melt-quenched amorphous Se$_{35}$Ge$_{34}$As$_{16}$Sb$_{15}$ by an ML model of a learned potential -> ρ$_{mass}$ 4.9 g/cm³